Neural-network predictions for known or invented materials

ML-r²SCAN+rVV10 predicts that amorphous Ge15Se63Te22 (remark: a learned potential made the glass) has a Young's modulus of 14.8 GPa.

ML-DFT-r2SCAN gives an O vacancy defect (Vac(O)) in AlGa4LuLa2O12 (space group Ibca) (remark: further charges may be stable) a transition level above valence band (0/-1) of 4.88 eV.

ML-r²SCAN+rVV10 with HSE06 band edges predicts that rhombohedral La4Ti3O12(10-14) deposited on kesterite-type Cu2ZnSnS4(001), lattice match 3 has a valence offset (film less substrate) of -2.26 eV.

ML-r²SCAN+rVV10 gives cubic BaMoO3(100) on cubic HfC(100) (remark: this method failed a lab check) a work of separation of 2.20 J/m².

ML-r²SCAN+rVV10 gives a neutral Sc vacancy defect (Vac(Sc)) in ScFeSe3 (space group Fmm2) (Sc-rich regime) a formation energy of 6.46 eV.

ML-r²SCAN+rVV10 predicts that CdMgLu2As2Se2 (space group P3m1) has a bulk modulus of 64 GPa.

ML-HSE06+SOC gives Al0.25Ga0.75N/In0.125Al0.875N on ZnO(10−10) (remark: this method failed a lab check) a hole barrier from the first layer into the second of 0.27 eV.

ML-r²SCAN+U and HSE06 predicts that V2MnCuO7 (space group C2) has a static dielectric constant of 14.8.

ML-DFT-r2SCAN predicts that the Sc–P antisite pair in Sc4SiPTe2 (space group P2/m) (charge: 0) has an energy to exchange two nearby atoms of 5.25 eV.

ML-DFT-PBEsol gives ZnCuPt2Sc2 (space group Ibam) a phonon-limited resistivity at 300 K of 29.3 μΩ cm.

ML-DFT-r2SCAN gives a (001)-oriented Ba3GeP4 surface (space group Pnma) a surface energy of 0.49 J/m2.

ML-DFT-HSE06 gives Y8NSe3S3 (space group R-3m) a predicted band gap of 0.00 eV.

ML-r²SCAN+rVV10 predicts that P4/nmm LaCuOSe(100) on Pm-3m BaSnO3(100) (remark: this method failed a lab check) has a work of separation of 1.49 J/m².

ML-HSE06+SOC predicts that an InAsP (31.25% P)/Al0.75Ga0.25As0.8125P0.1875 heterostructure, strained to GaAs (001) (remark: this method failed a lab check) has a hole barrier from the first layer into the second of 0.65 eV.

ML-r²SCAN+rVV10 predicts that amorphous 71GeO2–29B2O3 (mol%) (remark: a learned potential made the glass) has a density of 2.97 g/cm³.

ML-DFT-r2SCAN gives TaCsS3 (space group P63mc) an electronic permittivity by r2SCAN of 6.99.

ML-r²SCAN+rVV10 gives a Pt3Sn(111)/ε-TaN-structured TaN(11−20) stack (remark: this method failed a lab check) a work of separation of 1.94 J/m².

ML-DFT-r2SCAN gives a (-213)-oriented SnLiSe2 surface (space group P-1) a surface energy of 0.22 J/m2.

ML-DFT-r2SCAN predicts that a dilute Mn dopant in Zr (space group P6/mmm) has a heat of solution from its element of 0.37 eV.

ML-HSE06+SOC gives a GaAsSb (50% Sb)/InAlAs (18.75% In) heterostructure, strained to GaSb (110) (remark: this method failed a lab check) an electron barrier from the first layer into the second of 0.44 eV.

ML-r²SCAN+rVV10 gives TaOF3 (space group Aem2) a bulk modulus of 71 GPa.

ML-r²SCAN+rVV10 gives the (11-20) surface of Al2(CN2)3 (space group R-3c) a surface energy of 0.80 J/m2.

ML-DFT-r2SCAN predicts that a (0001)-oriented Cs3NdV2O8 surface (space group P-3m1) (remark: 4f levels left out) has an ionization energy of 5.72 eV.

ML-DFT-r2SCAN gives a (10-17)-oriented Mo3Sn6Nb3Mg2Pr5 surface (space group R-3m) a surface energy of 1.28 J/m2.